None of the values below was calculated or measured; each is a machine-learned estimate of what the named method would yield. Some random noise has been added.

Applied to an overlayer of Cu(001) on N-terminated tungsten carbide-type TaN(0001) with a sheet density of 7.7e14 Cl atoms per cm² at the buried interface (remark: this method has passed no lab check, and failed one on pairs that react), surrogate r2SCAN+rVV10 gives the relaxed work of adhesion as 0.3 J/m2.
When Ta-terminated tungsten carbide-type TaN(0001) covered first with 10.9 atoms of O per square nanometre and then with K(110) (remark: not checked against measurements) is treated with surrogate r²SCAN, the work of separation after relaxation is about 1.2 J/m2.
The surrogate r²SCAN data give the work of adhesion (energy per area to part the interface into relaxed surfaces, leaving the impurity where the energy is lower) for Au(001) on TaC(001) with a sheet density of 1.4e15 C atoms per cm² between them (remark: not checked against measurements) as 0.8 J/m2.
Within surrogate r2SCAN+rVV10, the relaxed separation work (lower of the values for leaving the impurity on the film or on the substrate) for K(110) on TiSi(001) with H impurities at 1.2e15 cm⁻² trapped beneath the film (remark: this method has passed no lab check, and failed one on pairs that react) comes to about 1.2 J/m2.
As for the interface between Cu(111) and TiN(110) containing S at an areal density of 12.7 nm^-2 (remark: not checked against measurements), the work of separation (relaxed separated slabs minus the joined interface, per unit area, with the impurity on its preferred side) with surrogate r²SCAN comes out at 0.7 J/m2.
The work of separation after relaxation that surrogate r2SCAN+rVV10 assigns to an overlayer of Pb(111) on RuB2(110) with B at a dose of 1.4e15 cm^-2 at the buried interface (remark: this method has passed no lab check, and failed one on pairs that react) is 1.2 J/m2.
The value we adopt for the surrogate r²SCAN relaxed separation work (lower of the values for leaving the impurity on the film or on the substrate) of the CuAu(101)/Ti-terminated TiB2(0001) stack with 9.5e14 Cl atoms per square centimetre between the layers (remark: not checked against measurements) is about 0.1 J/m2.
The relaxed work of separation (cost per unit area of detaching the film, with the impurity on the more favourable face) for Cd(0001) bonded to B-terminated AlB2(0001) with 3.7e14 atoms/cm² of O in between (remark: this method has passed no lab check, and failed one on pairs that react), according to surrogate r2SCAN+rVV10, is 0.99 J/m2.
The entry for a film of Sn(100) on Pd2Si(10-11) with 6.3 atoms of Cl per square nanometre at the interface (remark: this method has passed no lab check, and failed one on pairs that react) records the surrogate r2SCAN+rVV10 work of separation as about 0.62 J/m2.
Within surrogate r²SCAN, the work of separation for Ti-terminated Ti5Si3(10-11) covered first with F at 8.2 atoms per nm² and then with Cu(111) (remark: not checked against measurements) comes to 0.43 J/m2.
Property: work of separation; system: the Cu(001)/CoSi(110) interface with an amount of O equivalent to 1/4 ML (remark: not checked against measurements); surrogate r²SCAN value: 1.5 J/m2.
Result for Ca(001) on ReB2(11-20) with O at a coverage of 1.38 ML where the two meet (remark: not checked against measurements), surrogate r²SCAN level, relaxed work of separation (impurity left on the energetically preferred surface): 0.6 J/m2.
If you need the work of separation after relaxation for Ni(001) deposited over 1.2e15 O atoms per square centimetre on rutile-type TiO2(110) (remark: not checked against measurements), surrogate r²SCAN gives 0.70 J/m2.
Estimated work of separation after relaxation for a film of Cr(110) on MgO(110) with S at a dose of 8.0e14 cm^-2 at the interface (remark: this method failed a lab check: a work of adhesion's change between two substrates) (surrogate r2SCAN+rVV10): 0.8 J/m2.
